Learned estimates of DFT results for known or invented materials (not simulated directly)

* Ge (111)/TiPt₈ interface: ML-DFT-r2SCAN interfacial energy σ -0.43 J/m²
* MoN on 6H-SiC(000-1): ML-DFT-r2SCAN interfacial energy σ -2.76 J/m²